Approximate values from a learned model for possibly hypothetical materials:

At the ML-r2SCAN+rVV10 with HSE06 band edges level, the C(100) [Fd3̄m]/AlP(110) [F4̄3m] interface shows a VBO (C relative to AlP) of 0.73 eV.
At the ML-r2SCAN+rVV10 level, Ta₂ZrS₆ (2L) (remark: this method failed a lab check) shows a work of adhesion (Wad) of 0.329 J m⁻².
At the ML-r²SCAN level, GeSi5 in Pbam shows a high-frequency dielectric constant of 12.0.
At the ML-r2SCAN+U level, Sr₂CrRuO₆ in P2₁/c (remark: without LO-TO splitting) shows a highest-frequency Γ mode without LO–TO splitting of 773 cm^-1.
At the ML-r2SCAN+rVV10 level, Hf₄₄Si₃₀Se₁₅In₁₁ glass (remark: a learned potential made the glass) shows a density (d) of 9.53 g cm⁻³.
According to ML-r²SCAN, crystalline Zr3Y on amorphous HfO2 with 4.5 O/nm² between them (remark: a learned potential made the glass; this method failed a lab check) has an effective work function (EWF) of 3.42 eV.
At the ML-HSE level, GeSeF in C2/m shows a predicted E_gap of 2.37 eV.
According to ML-r²SCAN, NdMnSbO in P4/nmm has a high-frequency dielectric constant of 9.8.
According to ML-r²SCAN, a dilute Cu impurity in magnesium in P6₃/mmc has a solution energy relative to the elemental solute of 0.34 eV.
According to ML-RPBE, the (11-20) surface of Mo3MnAl2C2 in P3m1 has a RPBE ΔE_ads(*O) of -1.42 eV.
At the ML-r²SCAN level, barium in cobalt at 750 K shows a Gibbs free energy of grain boundary segregation of -2.20 eV.
At the ML-r2SCAN+rVV10 with HSE06 band edges level, the LiI(110) [Fm3̄m]/LuTaO₄(010) [P2/c] interface shows a VBO (LiI relative to LuTaO₄) of 2.68 eV.